Estimates for ideal, clean interfaces

formula  method  remark  work of separation [J/m²]
Li3Sb (111) with a Cu3Au (111) overlayer  estimated r2SCAN+rVV10  this method failed a lab check: work of separation  1.3
NiTe2 (0001) with a NbAs2 (20-1) overlayer  estimated r2SCAN+rVV10  -  0.8
Mg2PN3 (100) with a LiO (0001) overlayer  estimated r2SCAN+rVV10  -  1.2
Pm-3m ZrRu(110) on P213 RuSi(110)  estimated r2SCAN+rVV10  this method failed a lab check: work of separation  4.7
P-6m2 NbN(10-10) on Fm-3m RbBr(100)  estimated r2SCAN+rVV10  this method failed a lab check: work of separation  0.3
AlN (11-20) with a MoP2 (010) overlayer  estimated r2SCAN+rVV10  this method failed a lab check: work of separation  1.2
Fm-3m La(100) on P63/mcm Ti5Si3(0001)  estimated r2SCAN+rVV10  -  2.7
YB12 (100) with a TbAs (100) overlayer  estimated r2SCAN+rVV10  -  1.6
hexagonal ZnS (10-10) with a SnS2 (0001) overlayer  estimated r2SCAN+rVV10  -  0.3
P4/nmm SnO(001) on P-3m1 MgO2H2(0001)  estimated r2SCAN+rVV10  -  0.2
Th (111) with an AuSn (0001) overlayer  estimated r2SCAN+rVV10  -  2.9
Ir3Si (110) with a ScAs (100) overlayer  estimated r2SCAN+rVV10  -  3.7
Ir (111) on a MgO (110) (rock salt type) substrate  estimated r2SCAN+rVV10  this method failed a lab check: a work of adhesion's change between two substrates  2.2
Cu3Sn (001) with a LiPd (10-10) overlayer  estimated r2SCAN+rVV10  -  2.9
LiNbO2 (0001) with a Pd4Se (100) overlayer  estimated r2SCAN+rVV10  this method failed a lab check: work of separation  1.5
BaCO3 (100) with a Nb (110) overlayer  estimated r2SCAN+rVV10  this method failed a lab check: work of separation  1
P63/mmc Tc(0001) on P63/m Nb3Se4(10-10)  estimated r2SCAN+rVV10  -  1.9
C2/m TaSb2(20-1) on P63/mmc Pm(0001)  estimated r2SCAN+rVV10  -  2.4
V (110) on a Si2N2O (110) (sinoite type) substrate  estimated r2SCAN+rVV10  this method failed its lab check  2.8
BiInO3 (010) with an YPd3 (110) overlayer  estimated r2SCAN+rVV10  this method failed a lab check: work of separation  2.5
Hf(0001) on Hf-ended SrHfO3(010) (orthorhombic perovskite structure)  estimated r2SCAN+rVV10  this method failed a lab check: a work of adhesion's change between two substrates  2
RbAu (110) with a Pt3Te4 (0001) overlayer  estimated r2SCAN+rVV10  this method failed a lab check: work of separation  0.6
PdAs2 (110) with a MnGa (001) overlayer  estimated r2SCAN+rVV10  -  2.8
SrSn (010) with a TiGe2 (010) overlayer  estimated r2SCAN+rVV10  -  1
HfS2 (0001) with a CrO2 (110) overlayer  estimated r2SCAN+rVV10  this method failed a lab check: work of separation  0.5
AuSn (10-11) with a TmIn3 (110) overlayer  estimated r2SCAN+rVV10  -  2.1
ScPt (110) with a ThRh3 (110) overlayer  estimated r2SCAN+rVV10  -  3.9
Fm-3m TiC(100) on I-42d MgSiAs2(101)  estimated r2SCAN+rVV10  this method failed a lab check: work of separation  1
Sr2NI (10-11) with a SnO2 (100) overlayer  estimated r2SCAN+rVV10  -  1
AlInN2 (100) [wurtzite (11-20)] with a BiO2 (100) overlayer  estimated r2SCAN+rVV10  -  1.7
Im-3m Nb(100) on Cmcm CaTi2O4(021)  estimated r2SCAN+rVV10  -  3.2
CaAgAs (10-10) with a Be (10-11) overlayer  estimated r2SCAN+rVV10  this method failed a lab check: work of separation  2